Rough figures, taken from calculations and perturbed at random

Task: estimate the approximate HSE06 result for a complex of N on the O site and Si at a Hf site in monoclinic HfO2 (remark: some electrons of N_O–Si_Hf(-2) may be the host's own).
Answer: location of ε(-1/-2) above the valence band edge 5.58 eV